Values estimated by a neural network for possibly hypothetical materials (not simulated directly):

ML-r2SCAN+rVV10 gives amorphous Bi5S44Se51 (remark: a learned potential made the glass) a formation energy of 0.10 eV/atom.
ML-r2SCAN+rVV10 predicts that amorphous Ba25S75 (remark: a learned potential made the glass) has a formation energy of -1.03 eV/atom.